Machine-learning estimates for materials that may not exist (not calculations)

When a Cu/InGaAs2(001) Schottky contact is calculated with ML-DFT-r2SCAN, the interfacial energy γ is 1.04 J m-2.

When monolayer GeS on RhTe2 is calculated with ML-r2SCAN+rVV10 with HSE06 band edges (remark: this method failed a lab check), the barrier height ΦBn is 1.71 eV.

When the interface of In0.375Ga0.625As0.5P0.5 with GaAs1−xSbx (x = 0.3125), (001) orientation, at the in-plane lattice constant of InP is calculated with ML-HSE06 with spin–orbit coupling (remark: this method failed a lab check), the band offset CBM(GaAs0.6875Sb0.3125) − CBM(In0.375Ga0.625As0.5P0.5) is 0.03 eV.

We ran ML-DFT-r2SCAN on the (01-13) Lu3CNS surface (P3m1) and found that its surface energy σ is 1.31 J m-2.

We ran ML-r2SCAN+rVV10 on a-Zr0.82Al0.18O1.56N0.233 (remark: a learned potential made the glass) and found that its formation energy E_f is -3.31 eV per atom.

When Ga in Cu at 400 K is calculated with ML-DFT-r2SCAN, the ΔG_seg at grain boundaries is -0.23 eV.

When NiIn5Bi2 (I4/mmm) is calculated with ML-DFT-r2SCAN, the modulus of elasticity in shear is 10.1 GPa.

When Fm-3m Yb(110) on Pnnm FeAs2(010) is calculated with ML-r2SCAN+rVV10 with HSE06 band edges (remark: this method failed a lab check), the barrier height ΦBn is 0.46 eV.

We ran ML-r2SCAN+rVV10 on Ga7SnBi3P4 (P3) and found that its bulk elastic modulus is 57 GPa.

When the (10-1) surface of K4MgP14 (P2/c) is calculated with ML-DFT-r2SCAN, the ionization potential is 4.18 eV.

When a NbSn2/AlSb(001) Schottky contact is calculated with ML-DFT-r2SCAN, the interfacial energy γ is 0.93 J m-2.

When magnesium gallate (P21/m) is calculated with ML-DFT-HSE06, the estimated band gap Eg is 4.79 eV.

When a film of SnF4(001) [I4/mmm] on Bi2OS2(001) [P4/nmm] is calculated with ML-r2SCAN+rVV10 (remark: this method failed a lab check), the ideal work of separation is 0.25 J m-2.

When the (10-2) RbK2PuBr6 surface (P21/c) is calculated with ML-r2SCAN+U+rVV10, the ionization potential is 5.16 eV.

When TiW2Si6 (C222) is calculated with ML-DFT-r2SCAN, the bulk elastic modulus is 207 GPa.

We ran ML-DFT-HSE06 on the (112) CdGa2SiP4 surface (I-4) (from the bulk band edges) and found that its ionization potential is 5.79 eV.

When Ca2AlBO5 (P-1) is calculated with ML-DFT-HSE06, the static k value is 10.1.

When Fe3Ir14Pt16F7 (Cccm) is calculated with ML-DFT-r2SCAN, the bulk elastic modulus is 172 GPa.

When NiGa5Al2 (P63/mmc) is calculated with ML-DFT-r2SCAN, the estimated band gap Eg is 0.00 eV.

We ran ML-r2SCAN+rVV10 with HSE06 band edges on La(001) bonded to Si-terminated X1 oxyorthosilicate-type La2SiO5(010) and found that its barrier height ΦBn is 1.14 eV.

We ran ML-DFT-r2SCAN on largely disordered Ir3Ba on an a-Al2O3 substrate (remark: a learned potential made the glass; this method failed a lab check) and found that its gate electrode EWF is 3.55 eV.

We ran ML-DFT-HSE06 on LaScGeO5 (C2/c) and found that its electronic dielectric constant is 3.64.

We ran ML-r2SCAN with HSE06 band edges on Mo on As's site in Cu3AsS4 (I-42m) (remark: further charges may be stable) and found that its E(0/-) - E_VBM is 0.74 eV.

We ran ML-DFT-HSE06 on F on O's site in In(SeO3)(OH) (P-1) (remark: further charges may be stable) and found that its E(+/0) - E_VBM is 3.37 eV.

When a GdB2/GaN(0001) Schottky contact is calculated with ML-DFT-r2SCAN, the interfacial energy γ is 0.01 J m-2.

When the interface of LaxBi1−xInO3 (x = 0.5) with Sr0.5Ca0.5Hf0.75Sn0.25O3, (001) orientation, at the in-plane lattice constant of LaSc0.5In0.5O3 is calculated with an ML model of a dielectric-dependent hybrid with spin–orbit coupling (remark: this method failed a lab check), the band offset VBM(La0.5Bi0.5InO3) − VBM(Sr0.5Ca0.5Hf0.75Sn0.25O3) is 1.16 eV.

When bilayer CaBr2O4 is calculated with ML-r2SCAN+rVV10 (remark: this method failed a lab check), the W_sep is 0.364 J m-2.

When CaCdZn2O4 (I-42m) is calculated with ML-DFT-r2SCAN, the average lattice thermal conductivity κL at 300 K without isotope scattering (Boltzmann transport equation, r2SCAN) is 9.9 W/(m·K).

When ScBN2 (Pna21) is calculated with ML-DFT-r2SCAN, the r2SCAN electronic dielectric constant is 6.36.

We ran ML-r2SCAN+rVV10 on KSmO2 (R-3m) and found that its average electron effective mass is 0.72 m_e.

We ran ML-r2SCANh on Zn9Te4S2O3 (I4/mmm) (remark: without LO-TO splitting) and found that its highest phonon wavenumber at q = 0 (without LO–TO splitting) is 480 cm⁻¹.

We ran ML-DFT-HSE06 on BaMgSO5 (P3121) and found that its static k value is 8.0.